Neural-network predictions for real and hypothetical materials:

Cu2ZnGeTe2Se2 (Fmm2) / ML-r2SCAN+rVV10 / E_f -0.3 eV atom⁻¹
PrCuSn (P63/mmc) / ML-r²SCAN / E_f -0.6 eV atom⁻¹